Learned estimates of DFT results for real and hypothetical materials (not simulated directly):

crystal	space group	method	volume per atom [Å3/atom]
Sr7CaN3	P3m1, No. 156	ML-r²SCAN+rVV10	32.7